Estimates from a network trained on simulations (not calculations):

Task: estimate the ML-DFT-r2SCAN result for MgHf2In3 [Cmmm].
Answer: shear modulus 55 GPa

Task: estimate the ML-r2SCAN+rVV10 with HSE06 band edges result for monolayer α-In2Se3 (octahedral In down) on In(101) (remark: this method failed a lab check).
Answer: electron barrier -0.6 eV

Task: estimate the ML-DFT-r2SCAN result for the (010) facet of Pt₄SrP₆ [No. 30].
Answer: ionization energy 4.5 eV

Task: estimate the ML-r2SCAN+U result for Mn₂PO₄F [No. 15] (remark: without LO-TO splitting).
Answer: highest zone-center phonon frequency 1079 cm-1

Task: estimate the ML-r2SCAN+rVV10 result for RhMn₆Sb₂ [No. 189].
Answer: shear modulus 37 GPa

Q: What does ML-DFT-r2SCAN give for Pd5In3 on Si(111), with segregated Y?
A: The interface energy is -0.2 J/m².

Q: What does ML-RPBE give for the (191) facet of Sn₂Ni₂MgY₃ [No. 66]?
A: The adsorption energy of O by RPBE is -2.3 eV.

Task: estimate the ML-HSEsol result for ordered Si₀.₅Sn₀.₅ [No. 166] (remark: without LO-TO splitting).
Answer: highest zone-center phonon frequency 411 cm-1

Q: What does ML-r2SCAN+rVV10 with HSE06 band edges give for fluorine on the arsenic site in As₂Te₃ [No. 12] (in the growth that favours it most) (remark: further charges may be stable)?
A: The formation energy with Fermi level in mid gap is 0.8 eV.

Q: What does ML-r2SCAN+rVV10 give for the (100) facet of CuGdCaSe₂S [No. 63] (from the bulk band edges)?
A: The ionization energy is 4.8 eV.

Task: estimate the ML-r2SCAN+rVV10 result for In₂CoSe₄ [No. 87].
Answer: predicted band gap 1.2 eV

Task: estimate the ML-r2SCAN+rVV10 with HSE06 band edges result for the SrSe(100) [Fm3̄m]/K₂Te(111) [Fm3̄m] heterojunction.
Answer: valence offset (film less substrate) -0.2 eV

Q: What does ML-r2SCAN+rVV10 give for In(101) on W₅Si₃(101) (remark: this method failed a lab check)?
A: The work of separation is 2.2 J/m².

Task: estimate the ML-DFT-r2SCAN result for Pd₇LiAs₂ [No. 139].
Answer: plasma frequency 4.3 eV

Task: estimate the ML-r2SCAN+U result for In2Mg2V3O12 [Cc].
Answer: formation energy -2.4 eV/atom

Q: What does ML-r2SCAN, from the Fermi surface give for Al₉Co₃Dy₂ [No. 63]?
A: The mean plasma frequency is 2.9 eV.

Q: What does ML-r2SCAN+rVV10 with HSE06 band edges give for 1L SnSe contacted by Pb(100) (remark: this method failed a lab check)?
A: The electron barrier is 0.6 eV.

Task: estimate the ML-r2SCAN+rVV10 with HSE06 band edges result for YOF(0001) [R3̄m] with a Sc₅Ge₃(101̄0) [P6₃/mcm] overlayer (remark: this method failed a lab check).
Answer: electron barrier 1.3 eV

Task: estimate the ML-r2SCAN+rVV10 with HSE06 band edges result for BaZrN₂(001) [P4/nmm] with a VN(100) [Fm3̄m] overlayer (remark: this method failed a lab check).
Answer: electron barrier 0.8 eV

Q: What does ML-DFT-r2SCAN give for the (201) facet of TiBaF₆ [No. 67]?
A: The ionization energy is 9.2 eV.

Task: estimate the ML-HSE06 on a learned potential's paths result for vacancy-mediated strontium self-diffusion in Lu₂CaSr₃O₁₂ [No. 1] (ion charge: 2, path: the easiest).
Answer: migration barrier 1.4 eV

Q: What does ML-r2SCAN+U give for Ga₃FeO₆ [No. 119]?
A: The bulk modulus is 199 GPa.

Task: estimate the ML model of a dielectric-dependent hybrid with spin–orbit coupling result for the Ca₀.₅Ba₀.₅SnO₃/LaLuO₃ heterojunction (substrate: BaSnO₃(001)) (remark: this method failed a lab check).
Answer: electron barrier from the first layer into the second 3.8 eV

Task: estimate the ML-r2SCAN+rVV10 result for glassy Mg₀.₈₈Zr₀.₁₂O₀.₄₄₈N₀.₄₄₈ (remark: a learned potential made the glass).
Answer: Young's modulus 121 GPa

Task: estimate the ML-DFT-r2SCAN result for AlIr₂La₃ [No. 227].
Answer: shear modulus 24 GPa

Task: estimate the ML-DFT-r2SCAN result for a dilute Ti impurity in fcc Au.
Answer: heat of solution from its element -1.2 eV

Q: What does an ML model of a dielectric-dependent hybrid with spin–orbit coupling give for PbSnO3/PbTiO3 on KNb0.5Sb0.5O3(001) (remark: this method failed a lab check)?
A: The electron barrier from the first layer into the second is -0.2 eV.

Q: What does ML-r2SCAN+rVV10 with HSE06 band edges give for 1L α-In₂Se₃ (tetrahedral In down) contacted by TiN(100) (remark: this method failed a lab check)?
A: The electron barrier is -0.1 eV.

Task: estimate the ML-DFT-r2SCAN result for HoCo₂B₄Pd₂ [No. 137].
Answer: shear modulus 96 GPa

Task: estimate the ML-DFT-HSE06 result for ZrHf₃Ba₁₆Si₁₂O₄₈ [No. 107].
Answer: formation energy -3.2 eV/atom

Task: estimate the ML-r2SCAN+U and PBEsol+U result for CrBaP₂O₇ [No. 7].
Answer: electronic permittivity 3.0

Task: estimate the ML-r2SCAN+rVV10 with HSE06 band edges result for 1L SnS₂ contacted by Ti₂CCl₂ (remark: this method failed a lab check).
Answer: electron barrier 0.3 eV